Surrogate-model predictions

Formula  Space group  System  Method  Remark  Result
h-BN  P63/mmc  O_N substitutional defect immediately neighbouring substitutional Hf on the B site  ML-predicted HSE06  shallow levels aren't counted  ε(-1/-2) − E_V 5.32 eV
2H-WSe2  -  complex of B on the W site and Mo on the W site  surrogate HSE06  shallow levels aren't counted  (-2/-3) level measured from the valence band maximum 1.2 eV
β-Ga2O3  -  B on Ga's site next to interstitial Mn  ML-estimated HSE06  shallow levels aren't counted  transition level for +2/+1 relative to the VBM 2.67 eV
polar orthorhombic HfO2  -  F_O substitutional defect in the first coordination shell of the Mo-on-Hf substitution  surrogate HSE06  shallow levels aren't counted  transition level for +2/+1 relative to the VBM 3.03 eV